Machine-learning estimates, not calculations

corundum (Al2O3), Ti at a site normally held by Al directly beside the Sr_Al substitutional defect by ML-HSE06 => binding energy (Fermi level at mid-gap) 0.8 eV
zinc-blende CdTe, Ba_Cd-Cu_Cd complex by ML-estimated HSE06 => binding energy with pair and constituents neutral 0.19 eV
baddeleyite (zirconium dioxide), complex of a vanadium interstitial and substitutional indium on the zirconium site by ML-HSE06 hybrid DFT => pairing energy (In_{Zr}^{-} + vanadium_{i}^{2-} ⇌ (In_{Zr}–vanadium_{i})^{3-}, positive if bound) 0.22 eV
crystalline InGaZnO4, with Ga and Zn ordered in rows, nearest-neighbor pair of a V_Zn vacancy and Be at an In site by estimated HSE06 => E_B (neutral) 1.23 eV
monoclinic HfO2, one Fe atom in an interstitial position in the first coordination shell of In on the Hf sublattice by estimated HSE06 (remark: shallow levels aren't counted) => ε(0/-1) − E_V 3.91 eV
zinc-blende AlAs [F-43m], C_As-Cl_As complex by ML-predicted HSE06 => pair binding energy (C_As(-1) + Cl_As(+1) → C_As–Cl_As(0)) 0.49 eV
wurtzite AlN [P63mc], substitutional arsenic on the nitrogen sublattice next to zirconium in place of one aluminum atom by estimated HSE06 => binding energy (positive if they attract) (As_N(+3) + Zr_Al(+1) → As_N–Zr_Al(+4)) -0.91 eV
wurtzite GaN, Al replacing a Ga atom paired with a Mn atom at an interstitial site by estimated HSE06 => binding energy (positive if they attract) (Al_Ga(0) + Mn_i(+1) → Al_Ga–Mn_i(+1)) 0.08 eV
bixbyite Sc2O3, Re occupying one Sc site next to an extra Cu atom between lattice sites by ML-predicted HSE06 => neutral-state association energy 1.27 eV
ZB InP, F substituting for P directly beside the F_P substitutional defect by surrogate HSE06 => binding energy in the neutral charge state 0.98 eV
zinc-blende GaAs, nearest-neighbor pair of Sr in place of one Ga atom and a Be atom occupying a Ga site by ML-HSE06 => binding energy associated with Be_Ga(-1) + Sr_Ga(+1) → Be_Ga–Sr_Ga(0) 0.6 eV
rock-salt MgO, H atom at an interstitial site beside Be in place of one Mg atom by ML-predicted HSE06 => binding energy of the +1 complex 1.17 eV
zinc-blende SiGe [F-43m], Al_Ge-N_Ge pair, an ordered alloy by estimated HSE06 (remark: shallow levels aren't counted) => transition level above valence band (0/-1) 0.67 eV
hafnon (HfSiO4), P substituting for Hf and a single Sr atom replacing Si on neighbouring sites by surrogate HSE06 => reaction energy gain for P_Hf(+1) + Sr_Si(0) → P_Hf–Sr_Si(+1) 1.77 eV
bulk hexagonal BN, Ga on B's site next to interstitial Fe by ML-HSE06 (remark: shallow levels aren't counted) => +2/+1 thermodynamic level (from VBM) 0.82 eV
4H-SiC, Te on Si's site next to interstitial N by estimated HSE06 => pair binding energy for a Fermi level at the valence band's top -1.26 eV
hexagonal La2O3, Li-on-La substitution paired with the Ge_La substitutional defect at nearest-neighbour distance by ML-estimated HSE06 => binding energy associated with Ge_La(-3) + Li_La(-2) → Ge_La–Li_La(-5) -0.33 eV
beta-Si3N4, As on the Si site next to Li at a Si site by ML-predicted HSE06 => energy gain upon As_Si(+1) + Li_Si(-1) → As_Si–Li_Si(0) 1.16 eV
bixbyite In2O3 [Ia-3], substitutional Fe on the In sublattice next to a Re atom occupying an In site by surrogate HSE06 => fixed-charge binding energy for Fe_In(0) + Re_In(+2) → Fe_In–Re_In(+2) 0.75 eV
litharge-type SnO, nearest-neighbor pair of Si at an O site and Hf replacing a Sn atom by ML-predicted HSE06 => complex binding energy, Hf_Sn(0) + Si_O(+4) + h⁺ → Hf_Sn–Si_O(+5) 0.52 eV
anatase TiO2 [I41/amd], F at a site normally held by O in the first coordination shell of one C atom in place of a host Ti atom by ML-estimated HSE06 => pair binding energy (C_Ti(0) + F_O(+1) → C_Ti–F_O(+1)) 0.42 eV
zinc-blende GaP, substitutional O on the P sublattice next to a C_i interstitial by estimated HSE06 => reaction energy gain for O_P(0) + C_i(-1) → O_P–C_i(-1) 2.4 eV
bulk 2H-WSe2, Re_W-S_Se complex by ML-estimated HSE06 (remark: shallow levels aren't counted) => thermodynamic charge transition level (0/-1) from the valence band 1.4 eV
rutile SnO2, +1 state of interstitial Pd by ML-HSE06 => migration energy 0.26 eV
diamond cubic Si [Fd-3m], one Ga atom in place of a host Si atom as a nearest neighbour of Ti at a site normally held by Si by ML-HSE06 (remark: shallow levels aren't counted) => 0/-1 ionization level above the VBM 0.32 eV
rutile GeO2 [P42/mnm], extra Be atom between lattice sites and the Mn interstitial on neighbouring sites by ML-HSE06 => binding energy (positive if they attract) (Be_i(+2) + Mn_i(+3) → Be_i–Mn_i(+5)) -1.39 eV
diamond, boron in place of one carbon atom paired with indium in place of one carbon atom by surrogate HSE06 => binding energy (positive if they attract) (between neutral defects) 2.79 eV
rhombohedral LaAlO3, sodium in place of one lanthanum atom beside calcium at an aluminum site by ML-estimated HSE06 (remark: shallow levels aren't counted) => ε(-2/-3) above the valence band maximum 1.24 eV
TiN [Fm-3m], Ba substituting N and migrating via a N vacancy, rock-salt by surrogate r2SCAN => energy barrier for diffusion (excluding formation) 3.67 eV
sinoite (Si2N2O), Sn on the Si sublattice with a single Sr atom replacing Si as its nearest neighbour by ML-estimated HSE06 (remark: shallow levels aren't counted) => -2/-3 charge-state transition energy above the VBM 6.44 eV
α-quartz SiO2, nearest-neighbor pair of a Sc atom occupying a Si site and a Lu_Si substitution by ML-HSE06 => E_B (neutral) 1.1 eV
diamond-cubic Ge [Fd-3m], nearest-neighbor pair of a Ni interstitial and Si at a Ge site by surrogate HSE06 => neutral binding energy 0.1 eV